# Properties predicted by machine learning for real and hypothetical materials

| Formula | Symmetry | Functional | Remark | Pressure coefficient of the band gap dE_g/dP [meV/GPa] |
|---|---|---|---|---|
| K3H5S4O16 | P-1 | ML-r²SCAN | - | 142 |
| barium hexafluorohafnate (BaHfF6) | I41/a | ML-r²SCAN | - | 36 |
| Y11PaTa3MoO28 | P2 | ML-r²SCAN | - | -9 |
| Rb2PbCu(BrO2)6 | Fmmm | ML-r²SCAN | - | -23 |
| K3TaO4 | P2/c | ML-r²SCAN | - | 102 |
| Ba3SrSi4Ag8O16 | I-4 | ML-r²SCAN | - | 9 |
| SrZnCo(AsO4)2 | P-1 | ML-r2SCAN+U | - | 11 |
| CaBeSi2As4 | I-4 | ML-r²SCAN | - | -42 |
| BaGaSiBS6 | P1 | ML-r²SCAN | - | -49 |
| PbGdFeTiO6 | Pc | ML-r²SCAN | - | -4 |
| La4MgSi3O13 | P63 | ML-r²SCAN | - | 34 |
| Ca2ZnTiO5 | Ima2 | ML-r²SCAN | - | -13 |
| SrSnTeO6 | P-31c | ML-r²SCAN | - | 46 |
| Na2MgSiSe4 | Pmn21 | ML-r²SCAN | - | 100 |
| Li16Mn11Ga3Fe3O40 | P-1 | ML-r2SCAN+U | - | 3 |
| lanthanum indium selenide La3InSe6 | P21212 | ML-r²SCAN | - | -24 |
| barium magnesium tin oxide BaMg2Sn2O7 | Pca21 | ML-r2SCAN+U | - | 53 |
| LiSc(HSbO4)2 | Cc | ML-r²SCAN | - | 45 |
| calcium zirconium arsenide Ca4ZrAs4 | P42/nmc | ML-r2SCAN+rVV10 | - | -33 |
| silver aluminum titanium oxide AgAlTi2O6 | P-3m1 | ML-r²SCAN | - | -14 |
| yttrium magnesium sulfide Y4MgS7 | Cm | ML-r2SCAN+rVV10 | - | -37 |
| Ba5Ge22O49 | Aea2 | ML-r²SCAN | - | 62 |
| CuMoO2 | R-3m | ML-r2SCAN+U | - | 2 |
| SiHLiO2 | C2/c | ML-r2SCAN+rVV10 | - | 38 |
| CeNiReO6 | C2 | ML-r2SCAN+U | - | -35 |
| cobalt titanium oxide Co2TiO5 | P2/c | ML-r2SCAN+U | - | 1 |
| SrSbAsO4 | P21/m | ML-r²SCAN | - | -38 |
| La5Cd6Te4C2Br13 | I213 | ML-r2SCAN+rVV10 | - | -5 |
| NdTeH6RhO10 | C2/c | ML-r²SCAN | 4f levels left out | 25 |
| lithium orthoantimonate (Li3SbO4) | I-43m | ML-r²SCAN | - | 43 |
| Ba2H3Br | P-3m1 | ML-r²SCAN | - | -11 |